Estimates, from a fitted model

Columns: ML-estimated formation enthalpy [eV/atom]; ML-estimated melting point [K]
F14 K2 Pd3 = -1.79 620
InIr = -0.20 1800
Br6 Cd1 Li4 = -1.62 760
Gd2Ti2S7 = -1.85 1500
LaB = -0.38 1700
Cl2 Mg1 Na4 O2 (space group C2/m) = -2.09 1100
H4 Na3 O8 Sm3 = -2.44 1200
SrK2Br4 = -2.23 920
In1 Ni7 Si8 = -0.41 1300
La9 O20 V3 = -3.49 2200
Br3 Cd1 Na1 = -1.37 690
B28 Ga3 = -0.04 1800
Be1 Ga2 O4 = -2.52 1900
Co1 Mo1 S6 Sr2 = -1.30 1300
Ba4 Sn3 = -0.75 1300
Cs1 I1 O6 Si1 = -1.60 1100
C1 Eu2 O7 Si1 = -2.96 1500
Ga21Pd8 = -0.43 810
In3 Pt2 = -0.56 1400
Br5 Sb1 = -0.47 320
Mn₀.₀₅Ni₀.₉₅Br₂ = -0.73 920
C3 Cr2 Mn3 O12 = -1.94 1500
Br8 Fe1 Hg3 = -0.63 560
Ba₀.₉₇Ca₀.₀₃SeO₄ = -1.98 1200
P1 Rb1 = -0.50 900
Al1 Br2 = -1.21 500
Ge5W6 = -0.01 1900
Ca2 P1 = -1.08 1700
Br1 Sb1 Te1 = -0.33 670
Cu3 S4 (space group Fd-3m) = -0.23 920
Mn3In2 = -0.03 1200
rock-salt CeO = -3.17 2900